Formula; Symmetry; System; Functional; Remark; Result
SrAlCrO4 (strontium aluminum chromium oxide); P4_122; (110) face; ML-r2SCAN meta-GGA; -; ionization potential (IP) 3.9 eV
glassy phosphorus zinc oxide (Zn/(P+Zn) = 0.39); -; -; ML-r²SCAN+rVV10; a learned potential made the glass; energy of formation -2.2 eV per atom